{"formula": "rock-salt cadmium oxide", "case": "Va_O migration, ion charge: -2, path: the easiest", "xc": "ML-HSE06 on a learned potential's paths", "migration barrier [eV]": 1.22}
{"formula": "GaAs0.625Sb0.375/GaAs0.75Sb0.25 on CdS0.4375Se0.5625(110)", "xc": "ML-HSE06 + spin-orbit coupling", "remark": "this method failed a lab check", "electron barrier from the first layer into the second [eV]": -0.11}
{"formula": "F30 H38 O6", "sg": "Pbam", "xc": "ML-r²SCAN+rVV10", "electron effective mass [electron masses]": 0.67}
{"formula": "Ba2MgGe2O7", "sg": "C2/c", "case": "Mg vacancy, in the growth that favours it most", "xc": "ML-r²SCAN with HSE06 band edges", "remark": "further charges may be stable", "formation energy with Fermi level in mid gap [eV]": 2.92}
{"formula": "In2 Pt3 Sn2", "sg": "R3m", "xc": "ML-r2SCAN", "estimated band gap [eV]": 0.00}
{"formula": "interface of KTaO₃ with K₀.₅Ag₀.₅Ta₀.₇₅Sb₀.₂₅O₃ grown on NdScO₃(001)", "xc": "an ML model of a dielectric-dependent hybrid + spin-orbit coupling", "remark": "this method failed a lab check", "electron barrier from the first layer into the second [eV]": 0.17}
{"formula": "amorphous B₅₄Fe₄₂W₄", "xc": "ML-r2SCAN", "remark": "a learned potential made the glass", "density [g/cm³]": 7.25}
{"formula": "Sr-terminated SrHfO₃ (010) (orthorhombic perovskite type)–Pd (111) interface", "xc": "ML-r²SCAN+rVV10 with HSE06 band edges", "electron barrier [eV]": 3.20}
{"formula": "amorphous Hf₀.₉₆Y₀.₀₄O₁.₉₈", "xc": "ML-r²SCAN+rVV10", "remark": "a learned potential made the glass", "Young's modulus [GPa]": 150}
{"formula": "Ba3Co3Sc4O12", "sg": "P21/c", "xc": "ML-HSE06", "electronic permittivity": 4.23}
{"formula": "Al2 Mg1 O1 Sc1", "sg": "P4/mmm", "xc": "ML-r2SCAN", "formation energy [eV per atom]": -1.20}
{"formula": "Mg1 O3 Pr1", "sg": "Pnma", "xc": "ML-HSE06", "remark": "4f levels left out", "estimated band gap [eV]": 0.00}